Estimates for ideal, clean interfaces

Formula  Functional  Ideal work of separation (W_sep) [J/m^2]
film of V6C5(0001) on Sb2Te(0001)  ML-r2SCAN+rVV10  1.2